Estimated by a model fitted to DFT

| formula | theory | remark | W_sep [J m⁻²] |
|---|---|---|---|
| tetragonal CoPt(001)/cubic VRh₃(110) | ML-estimated r²SCAN+rVV10 | - | 5.13 |
| hexagonal Mg(101̄1)/orthorhombic InS(010) | ML-estimated r²SCAN+rVV10 | this method failed a lab check: work of separation | 1.73 |
| tetragonal MnPt(110)/tetragonal Ta₂Ni(211) | ML-estimated r²SCAN+rVV10 | - | 4.58 |
| cubic LaMg₂(110)/cubic Rh(100) | ML-estimated r²SCAN+rVV10 | - | 4.1 |
| I41md TaP(001) on I41md NbAs(001) | ML-estimated r²SCAN+rVV10 | - | 6.48 |
| Ni(001) deposited on MnP-structured NiGe(011) | ML-estimated r²SCAN+rVV10 | this method has passed no lab check, and failed one on pairs that react | 3.31 |
| cubic CaS(100)/orthorhombic GdScO₃(001) | ML-estimated r²SCAN+rVV10 | - | 0.89 |
| Fm-3m YSb(100) on Fm-3m PbS(111) | ML-estimated r²SCAN+rVV10 | this method failed a lab check: work of separation | 0.55 |